Estimates for ideal, clean interfaces

the hexagonal TaB₂(101̄2)/orthorhombic CsS(011) interface was studied in ML-estimated r²SCAN+rVV10 (remark: this method failed a lab check: work of separation), where its work of separation equals 1.42 J/m². Within ML-estimated r²SCAN+rVV10, the C15 HfMo₂(100)/C15 NdMg₂(100) interface is found to have a work of separation of 3.11 J/m². Within ML-estimated r²SCAN+rVV10, the α-V₃S(110)/cubic TiRu(100) interface is found to have a work of separation of 4.91 J/m². the hexagonal Mo₂GaC(101̄2)/rock-salt NdTe(100) interface was studied in ML-estimated r²SCAN+rVV10, where its work of separation equals 1.89 J/m². Within ML-estimated r²SCAN+rVV10, Fd-3m Si(111) on Cmcm CaSO4(001) is found to have a work of separation of 0.67 J/m². Within ML-estimated r²SCAN+rVV10, the orthorhombic Sr₃As₄(110)/tetragonal PrOCl(001) interface is found to have a work of separation of 0.46 J/m². Pnma NiSi(111) on P63/mmc Cr2AlC(0001) was studied in ML-estimated r²SCAN+rVV10, where its work of separation equals 4.99 J/m². Pm-3m FeRh(110) on Cmcm Nb2B3(111) was studied in ML-estimated r²SCAN+rVV10, where its work of separation equals 3.87 J/m². Within ML-estimated r²SCAN+rVV10, the cubic ScNiSb(110)/hexagonal BaAgP(101̄0) interface is found to have a work of separation of 1.18 J/m². Within ML-estimated r²SCAN+rVV10, the cubic ThN(100)/chalcopyrite MgGeP₂(100) interface (remark: this method failed a lab check: work of separation) is found to have a work of separation of 1.83 J/m². Within ML-estimated r²SCAN+rVV10, R3m KBrO3(11-20) on P-3m1 BaMg2P2(10-11) is found to have a work of separation of 0.63 J/m². Pm-3m ScAl3(111) on P-3m1 Ag2F(10-10) was studied in ML-estimated r²SCAN+rVV10, where its work of separation equals 2.73 J/m².